# Properties predicted by machine learning for materials that may not exist (not simulated directly)

Zn0.125Cd0.1875Mg0.6875Se/MgSe on InP(001) by ML-HSE06 + spin-orbit coupling (remark: this method failed a lab check) → E$_{c}$(MgSe) - E$_{c}$(Zn$_{0.125}$Cd$_{0.1875}$Mg$_{0.6875}$Se) 0.4 eV
GaAs$_{1-x}$Sb$_{x}$ (x = 0.4375)/Al$_{0.1875}$Ga$_{0.8125}$As$_{0.75}$Sb$_{0.25}$ heterojunction (substrate: GaAs(001)) by ML-HSE06 + spin-orbit coupling (remark: this method failed a lab check) → E$_{c}$(Al$_{0.1875}$Ga$_{0.8125}$As$_{0.75}$Sb$_{0.25}$) - E$_{c}$(GaAs$_{0.5625}$Sb$_{0.4375}$) 0.0 eV
Si$_{1-x}$Ge$_{x}$ (x = 0.59375)/germanium heterojunction (substrate: Si(110)) by ML-HSE06 + spin-orbit coupling (remark: this method failed a lab check) → E$_{c}$(Ge) - E$_{c}$(Si$_{0.40625}$Ge$_{0.59375}$) 0.0 eV
Ge/Si0.71875Ge0.28125 on Si0.0625Ge0.9375(001) by ML-HSE06 + spin-orbit coupling (remark: this method failed a lab check) → E$_{c}$(Si$_{0.71875}$Ge$_{0.28125}$) - E$_{c}$(Ge) -0.5 eV
In$_{x}$Ga$_{1-x}$As (x = 0.6875)/Zn$_{0.1875}$Cd$_{0.3125}$Mg$_{0.5}$Se heterojunction (substrate: InSb(001)) by ML-HSE06 + spin-orbit coupling (remark: this method failed a lab check) → E$_{c}$(Zn$_{0.1875}$Cd$_{0.3125}$Mg$_{0.5}$Se) - E$_{c}$(In$_{0.6875}$Ga$_{0.3125}$As) 1.0 eV
In$_{0.125}$Al$_{0.5625}$Ga$_{0.3125}$N/In$_{x}$Al$_{1-x}$N (x = 0.25) heterojunction (substrate: ZnO(0001)) by ML-HSE06 + spin-orbit coupling (remark: this method failed a lab check) → E$_{c}$(In$_{0.25}$Al$_{0.75}$N) - E$_{c}$(In$_{0.125}$Al$_{0.5625}$Ga$_{0.3125}$N) -0.1 eV
gallium arsenide/gallium phosphide heterojunction (substrate: GaAs(001)) by ML-HSE06 + spin-orbit coupling (remark: this method failed a lab check) → E$_{c}$(GaP) - E$_{c}$(GaAs) 0.0 eV
Al0.75Ga0.25As/InAs0.25P0.75 on GaAs(001) by ML-HSE06 + spin-orbit coupling (remark: this method failed a lab check) → E$_{c}$(InAs$_{0.25}$P$_{0.75}$) - E$_{c}$(Al$_{0.75}$Ga$_{0.25}$As) -0.5 eV
GaAs$_{1-x}$Sb$_{x}$ (x = 0.875)/In$_{x}$Al$_{1-x}$P (x = 0.5) heterojunction (substrate: GaAs$_{0.875}$Sb$_{0.125}$(001)) by ML-HSE06 + spin-orbit coupling (remark: this method failed a lab check) → E$_{c}$(In$_{0.5}$Al$_{0.5}$P) - E$_{c}$(GaAs$_{0.125}$Sb$_{0.875}$) -0.1 eV
GaAs$_{1-x}$P$_{x}$ (x = 0.0625)/In$_{0.3125}$Al$_{0.1875}$Ga$_{0.5}$As heterojunction (substrate: In$_{0.25}$Al$_{0.75}$As(001)) by ML-HSE06 + spin-orbit coupling (remark: this method failed a lab check) → E$_{c}$(In$_{0.3125}$Al$_{0.1875}$Ga$_{0.5}$As) - E$_{c}$(GaAs$_{0.9375}$P$_{0.0625}$) 0.0 eV
Hg$_{x}$Zn$_{1-x}$Te (x = 0.25)/GaAs$_{1-x}$Sb$_{x}$ (x = 0.25) heterojunction (substrate: GaAs$_{0.875}$P$_{0.125}$(001)) by ML-HSE06 + spin-orbit coupling (remark: this method failed a lab check) → E$_{c}$(GaAs$_{0.75}$Sb$_{0.25}$) - E$_{c}$(Hg$_{0.25}$Zn$_{0.75}$Te) -0.2 eV
In0.3125Ga0.6875As/Al0.5Ga0.5As0.5Sb0.5 on InP(001) by ML-HSE06 + spin-orbit coupling (remark: this method failed a lab check) → E$_{c}$(Al$_{0.5}$Ga$_{0.5}$As$_{0.5}$Sb$_{0.5}$) - E$_{c}$(In$_{0.3125}$Ga$_{0.6875}$As) 0.9 eV
In$_{0.9375}$Al$_{0.0625}$As$_{0.875}$Sb$_{0.125}$/In$_{x}$Ga$_{1-x}$Sb (x = 0.25) heterojunction (substrate: AlAs$_{0.5625}$Sb$_{0.4375}$(001)) by ML-HSE06 + spin-orbit coupling (remark: this method failed a lab check) → E$_{c}$(In$_{0.25}$Ga$_{0.75}$Sb) - E$_{c}$(In$_{0.9375}$Al$_{0.0625}$As$_{0.875}$Sb$_{0.125}$) 0.8 eV
In$_{0.9375}$Ga$_{0.0625}$P$_{0.5625}$Sb$_{0.4375}$/Al$_{x}$Ga$_{1-x}$Sb (x = 0.6875) heterojunction (substrate: In$_{0.75}$Ga$_{0.25}$As(001)) by ML-HSE06 + spin-orbit coupling (remark: this method failed a lab check) → E$_{c}$(Al$_{0.6875}$Ga$_{0.3125}$Sb) - E$_{c}$(In$_{0.9375}$Ga$_{0.0625}$P$_{0.5625}$Sb$_{0.4375}$) 0.7 eV
GaAs$_{1-x}$Sb$_{x}$ (x = 0.3125)/In$_{x}$Ga$_{1-x}$P (x = 0.25) heterojunction (substrate: GaAs(001)) by ML-HSE06 + spin-orbit coupling (remark: this method failed a lab check) → E$_{c}$(In$_{0.25}$Ga$_{0.75}$P) - E$_{c}$(GaAs$_{0.6875}$Sb$_{0.3125}$) 0.2 eV
aluminum phosphide/In$_{0.0625}$Al$_{0.3125}$Ga$_{0.625}$P heterojunction (substrate: In$_{0.625}$Al$_{0.375}$As(001)) by ML-HSE06 + spin-orbit coupling (remark: this method failed a lab check) → E$_{c}$(In$_{0.0625}$Al$_{0.3125}$Ga$_{0.625}$P) - E$_{c}$(AlP) 0.2 eV